Surrogate-model predictions

| Compound | Method | Remark | Work of separation [J/m²] |
|---|---|---|---|
| orthorhombic Y4C5 (010)/bcc V (111) junction | ML-estimated r²SCAN+rVV10 | - | 4.47 |
| CuAu (101)/PtSi (210) interface | ML-estimated r²SCAN+rVV10 | this method has passed no lab check, and failed one on pairs that react | 2.36 |
| cubic Mo3Ge (100)/cubic VH2 (111) junction | ML-estimated r²SCAN+rVV10 | - | 3.05 |
| hexagonal Zr (0001)/cubic YZn (111) junction | ML-estimated r²SCAN+rVV10 | - | 2.76 |
| Hf (0001)/HfC (001) interface | ML-estimated r²SCAN+rVV10 | this method has passed no lab check, and failed one on pairs that react | 3.13 |
| P42/nmc Nb4O5(201) on P-3m1 Nd2O2Se(0001) | ML-estimated r²SCAN+rVV10 | this method failed a lab check: work of separation | 1.82 |
| Im-3m Li(110) on P6/mmm LaCu2(0001) | ML-estimated r²SCAN+rVV10 | - | 1.85 |
| cubic LiZn (111)/Td-TaIrTe4 (001) junction | ML-estimated r²SCAN+rVV10 | - | 0.78 |
| scheelite-type SrZnF4 (001)/cubic RbI (100) junction | ML-estimated r²SCAN+rVV10 | - | 0.47 |
| P63/mmc RhTe(10-11) on I-42d CdSiAs2(110) | ML-estimated r²SCAN+rVV10 | this method failed a lab check: work of separation | 1.25 |
| trigonal ZrTe2 (0001)/tetragonal PtS (100) junction | ML-estimated r²SCAN+rVV10 | this method failed a lab check: work of separation | 0.92 |
| CsCl-type SmRh (110)/cubic Cs2SnCl6 (100) junction | ML-estimated r²SCAN+rVV10 | this method failed a lab check: work of separation | 0.46 |
| orthorhombic Pt2Ge3 (100)/hcp Tl (0001) junction | ML-estimated r²SCAN+rVV10 | - | 1.8 |
| L12 NbIr3 (100)/tetragonal YSi2 (103) junction | ML-estimated r²SCAN+rVV10 | - | 5.39 |
| Pnma IrSi(011) on P63/mmc Re(0001) | ML-estimated r²SCAN+rVV10 | - | 4.01 |
| Pnma Ca2Ge(100) on I-42d AgInTe2(001) | ML-estimated r²SCAN+rVV10 | - | 1.78 |
| cubic CoSi2 (111)/fcc Rh (100) junction | ML-estimated r²SCAN+rVV10 | - | 4.71 |
| cubic LaCd (100)/tetragonal BaTe3 (001) junction | ML-estimated r²SCAN+rVV10 | this method failed a lab check: work of separation | 2.6 |
| P-6m2 LiPd(0001) on Fm-3m ZrO2(110) | ML-estimated r²SCAN+rVV10 | this method failed a lab check: work of separation | 1.48 |
| P63/mmc Ti3AlC2(0001) on P63/mmc Ho(10-11) | ML-estimated r²SCAN+rVV10 | - | 3.03 |
| tetragonal FePt (101)/fcc Pb (100) junction | ML-estimated r²SCAN+rVV10 | - | 1.95 |
| rhombohedral LaCuO3 (11-20)/hexagonal Ti2AlC (0001) junction | ML-estimated r²SCAN+rVV10 | - | 7.82 |
| orthorhombic TiSi (001)/cubic TiC (100) junction | ML-estimated r²SCAN+rVV10 | - | 2.53 |
| P63/mcm Zr5Al3C(10-10) on Fd-3m Si(100) | ML-estimated r²SCAN+rVV10 | this method failed a lab check: work of separation | 2.79 |
| tetragonal CoPt (101)/orthorhombic InPO4 (010) junction | ML-estimated r²SCAN+rVV10 | this method failed a lab check: work of separation | 0.78 |
| orthorhombic Rb2P3 (001)/chalcopyrite AgInTe2 (001) junction | ML-estimated r²SCAN+rVV10 | - | 0.64 |
| CrB-type TaB (010)/trigonal Ta2C (0001) junction | ML-estimated r²SCAN+rVV10 | - | 6.25 |
| hexagonal Cr2AlC (0001)/orthorhombic YGe (001) junction | ML-estimated r²SCAN+rVV10 | - | 3.05 |
| P63/mmc AuSn(0001) on P6/mmm TiB2(0001) | ML-estimated r²SCAN+rVV10 | - | 3.82 |
| hexagonal C (0001)/tetragonal Ta2Si (211) junction | ML-estimated r²SCAN+rVV10 | - | 0.47 |
| Fm-3m VN(100) on Fm-3m RbCl(100) | ML-estimated r²SCAN+rVV10 | this method failed a lab check: work of separation | 0.36 |
| anti-ThCr2Si2-type Gd2BiO2 (103)/rhombohedral AgScO2 (01-12) junction | ML-estimated r²SCAN+rVV10 | this method failed a lab check: work of separation | 1.15 |